Approximate values from a learned model for known or invented materials.

ML-r²SCAN run on Ba2LiScSn2 (P1) finished: plasma frequency ω_p = 0.4 eV
ML-r²SCAN run on Re3O4 (Pm-3n) finished: plasma frequency ω_p = 2.9 eV
ML-r²SCAN run on Li2Pr2Pt3 (C2/m) finished: plasma frequency ω_p = 3.3 eV
ML-r²SCAN run on Zr3Al3Cu3Ni3Sn2 (P4/nmm) finished: plasma frequency ω_p = 3.0 eV
ML-r²SCAN run on ordered Ta0.5Nb0.5InSb (R3) finished: plasma frequency ω_p = 2.5 eV
ML-r²SCAN run on Zr12Al2Fe18Si3Ag25 (I-4m2) finished: plasma frequency ω_p = 2.4 eV
ML-r²SCAN run on FePdPt (Cm) finished: plasma frequency ω_p = 5.5 eV
ML-r²SCAN run on Sn5Sb2Te15N6 (Immm) finished: plasma frequency ω_p = 1.4 eV
ML-r²SCAN run on Zr3Nb5Ge4SbC (Cmcm) finished: plasma frequency ω_p = 2.6 eV
ML-r²SCAN run on ordered Mg1.5Zn1.5Cu4 (Immm) finished: plasma frequency ω_p = 6.6 eV
ML-r²SCAN run on TmPt3Si2 (C2/m) finished: plasma energy ħω_p (r2SCAN) = 2.9 eV
ML-r²SCAN run on Zr2Zn3In (Fmmm) finished: plasma frequency ω_p = 3.3 eV